| compound | symmetry | method | remark | ionization energy [eV] |
|---|---|---|---|---|
| Ag$_{2}$BeGeSe$_{2}$S$_{2}$(0 1 0) slab | Pmn2$_{1}$, #31 | ML-r²SCAN | - | 5.53 |
| Ca$_{4}$Ti$_{3}$SnSi$_{4}$O$_{20}$(1 1 -2) slab | P-1, #2 | ML-r²SCAN | - | 6.75 |
| NaSnP(11-20) slab | R3m, #160 | ML-r²SCAN+rVV10 | - | 3.96 |
| CsGd$_{2}$CuTeS$_{3}$(0 1 0) slab | Cmcm, #63 | ML-r²SCAN+rVV10 | - | 1.93 |
| Ba$_{2}$SbH(1 0 0) slab | P4/nmm, #129 | ML-r²SCAN | - | 3.17 |
| YTl$_{3}$Te$_{6}$(1 0 0) slab | P2/m, #10 | ML-r²SCAN+rVV10 | - | 4.54 |
| HoYO$_{3}$(1 2 1) slab | Pnma, #62 | ML-r²SCAN | 4f levels left out | 5.95 |
| Na$_{2}$CeMgS$_{4}$(1 3 2) slab | P2/m, #10 | ML-r²SCAN+rVV10 | - | 5.43 |